Estimates, from a fitted model

Columns: ML-estimated enthalpy of formation from the elements [eV/at.]; ML-estimated shear modulus [GPa]
CsIF2 -1.98 7.4
Fe2Si2O7 (#227) -2.45 108
RbIBr2 -1.12 4.63
Ba2Tm2O5 (#33) -3.54 51
Hf2As3 -0.98 63
Hg3Sb2 0.03 11.1
NaIn6BrO12 -1.62 44.8
SrP2I8 -0.57 6.0
ReSiO4 -2.25 90
Na3YbCO5 -2.43 33.0
TbIS (#129) -2.06 14.1
SiIN -0.83 20.7
K4P2O7 -2.57 16.0
PbS2 -0.36 24.9
As2PF15 -2.37 5.8
RbLu10 -0.07 21.3